Machine-learning estimates, not calculations

## HfO2 [Pca21], S on the O sublattice in the first coordination shell of Nb on the Hf sublattice
estimated HSE06 results
equilibrium binding energy at the host's own trapped hole's level: -0.99 eV

## monoclinic ZrO2, Ba replacing a Zr atom next to a Re_Zr substitution
estimated HSE06 results
binding energy of the neutral pair: 4.41 eV

## diamond cubic Si, complex of a C_Si substitution and P in place of one Si atom
surrogate HSE06 results
complex binding energy for total charge +1: -0.57 eV

## bixbyite In2O3, Ge_In-Na_i complex
surrogate HSE06 results
charge-conserving binding energy for Ge_In(+1) + Na_i(+1) → Ge_In–Na_i(+2): -0.17 eV